Estimated by a model fitted to DFT

compound; space group; system; functional; result
4H-SiC; P63mc; C on Si's site next to interstitial Cr; ML-estimated HSE; binding energy of the complex (positive if bound) for E_F at the CBM 1.53 eV
monoclinic hafnium(IV) oxide; P21/c, monoclinic; Be-N pair (Be(Hf)–N(i)); surrogate HSE; binding energy of the complex (positive if bound) for neutral pair from neutral constituents 4.81 eV
wurtzite GaN; P63mc; interstitial Cl next to interstitial Cl; surrogate HSE; binding energy of the complex (positive if bound) for E_F at midgap 0.34 eV
InGaZnO4; P2/m; La on In's site next to a vacancy of In, an ordered alloy; ML-estimated HSE; binding energy of the complex (positive if bound) for neutral pair from neutral constituents 0.57 eV
zircon-type hafnium(IV) silicate; -; Ge-Lu pair (Ge(Hf)–Lu(Si)); ML-estimated HSE; binding energy of the complex (positive if bound) for E_F at midgap 0.78 eV
cubic diindium trioxide; -; C-Ca pair (C(O)–Ca(In)); ML-predicted HSE; binding energy of the complex (positive if bound) for neutral pair from neutral constituents 3.17 eV
theta-aluminum(III) oxide; -; Sn-Ta pair (Sn(Al)–Ta(Al)); estimated HSE; binding energy of the complex (positive if bound) for Sn(Al)^+ + Ta(Al)^2+ → (Sn(Al)-Ta(Al))^3+ -0.89 eV
diamond cubic elemental silicon; -; Ag-Ge pair (Ag(Si)–Ge(Si)); ML-HSE; binding energy of the complex (positive if bound) for Ag(Si)^- + Ge(Si)^0 → (Ag(Si)-Ge(Si))^- 0.11 eV
β-gallium sesquioxide; C2/m, monoclinic; C-N pair (C(O)–N(O)); ML-predicted HSE; binding energy of the complex (positive if bound) for C(O)^3+ + N(O)^0 → (C(O)-N(O))^3+ 3.25 eV
cuprite (red copper oxide); -; Re-Y pair (Re(Cu)–Y(Cu)); ML-predicted HSE; binding energy of the complex (positive if bound) for Re(Cu)^+ + Y(Cu)^+ → (Re(Cu)-Y(Cu))^2+ 0.09 eV
hexagonal boron nitride; -; C-Mo pair (C(N)–Mo(B)); ML-estimated HSE; binding energy of the complex (positive if bound) for E_F at the CBM 0.08 eV
2H-tungsten(IV) selenide; -; Ti-Cu pair (Ti(W)–Cu(i)); ML-HSE; binding energy of the complex (positive if bound) for Ti(W)^- + Cu(i)^+ → (Ti(W)-Cu(i))^0 0.61 eV
molybdenite (moly disulfide); P63/mmc, hexagonal; O-Zn pair (O(S)–Zn(Mo)); ML-estimated HSE; binding energy of the complex (positive if bound) for E_F at the VBM 0.38 eV
rutile tin(IV) oxide; P42/mnm, tetragonal; Mg-K pair (Mg(Sn)–K(i)); ML-estimated HSE; binding energy of the complex (positive if bound) for neutral pair from neutral constituents 2.87 eV
zinc-blende GaAs; F-43m; Sn on Ga's site next to interstitial F; ML-predicted HSE; binding energy of the complex (positive if bound) for neutral pair from neutral constituents 1.64 eV
Si2N2O; Cmc21; Ti on Si's site next to a vacancy of N; estimated HSE; binding energy of the complex (positive if bound) for Ti(Si)^0 + V(N)^0 → (Ti(Si)-V(N))^0 1.55 eV
zinc-blende gallium monophosphide; F-43m, cubic; Cr-P pair (Cr(i)–P(i)); estimated HSE; binding energy of the complex (positive if bound) for Cr(i)^+ + P(i)^- → (Cr(i)-P(i))^0 1.57 eV
quartz (silicon(IV) oxide); P3221, trigonal; B-Lu pair (B(Si)–Lu(Si)); estimated HSE; binding energy of the complex (positive if bound) for E_F at the CBM -0.62 eV
fluorite ceric oxide; -; C-W pair (C(Ce)–W(Ce)); ML-predicted HSE; binding energy of the complex (positive if bound) for C(Ce)^2- + W(Ce)^0 → (C(Ce)-W(Ce))^2- 1.18 eV
diamond (carbon); -; P-Li pair (P(C)–Li(i)); ML-predicted HSE; binding energy of the complex (positive if bound) for neutral pair from neutral constituents 2.61 eV
tetragonal strontium titanium trioxide; -; Cl-Co pair (Cl(i)–Co(i)); ML-HSE; binding energy of the complex (positive if bound) for Cl(i)^+ + Co(i)^2+ → (Cl(i)-Co(i))^3+ 0.11 eV
magnesium monoxide (MgO); Fm-3m, cubic; In-vacancy pair (In(Mg)–V(Mg)); estimated HSE; binding energy of the complex (positive if bound) for E_F at midgap 0.91 eV
zinc-blende InP; F-43m; Hf on In's site next to interstitial O; surrogate HSE; binding energy of the complex (positive if bound) for Hf(In)^+ + O(i)^0 → (Hf(In)-O(i))^+ 0.39 eV
wurtzite zinc monoxide; P63mc, hexagonal; Ga-N pair (Ga(O)–N(O)); ML-HSE; binding energy of the complex (positive if bound) for neutral pair from neutral constituents 2.5 eV